Approximate values from a learned model for known or invented materials (not simulated directly)

CdMnO2 (I-42d), (321)-oriented surface by ML-RPBE → RPBE adsorption energy of H -0.35 eV
Cl in Al at 900 K by ML-r2SCAN meta-GGA → intergranular segregation free energy -1.38 eV
Sr5AsPN4 (Pmn2_1) by ML-r2SCAN meta-GGA → hole mass 2.22 m0
YGa6/AlGaN2(10-10) contact by ML-r2SCAN with HSE06 band edges (remark: this method failed a lab check) → electron injection barrier 1.69 eV
amorphous Hf36Si31Al23Sc10 oxide by ML-r2SCAN+rVV10 (remark: a learned potential made the glass) → modulus of elasticity 114 GPa
Mg2F3Ge (P63/mmc) by ML-r2SCAN meta-GGA → rigidity modulus 34.5 GPa
Ba6P2Sn (Immm) by ML-r2SCAN meta-GGA → predicted energy gap 0.00 eV
amorphous As3Si79Se18 by ML-r2SCAN+rVV10 (remark: a learned potential made the glass) → energy of formation from the elements 0.04 eV atom⁻¹
NiZrF6 (Fm-3m) by ML-HSE06 hybrid DFT → high-frequency dielectric constant 2.09
Hf2ZrN (Pnna) by ML-r2SCAN+rVV10 → rigidity modulus 88 GPa
Hg0.3125Zn0.625Cd0.0625S0.625Se0.375/Zn0.5625Cd0.4375S0.8125Te0.1875 on GaP(110) by ML-HSE06 + spin-orbit coupling (remark: this method failed a lab check) → CBO (second layer − the first layer) 0.32 eV
Hf3Zr3Si7O26 (I-4m2) by ML-HSE06 hybrid DFT → high-frequency dielectric constant 3.36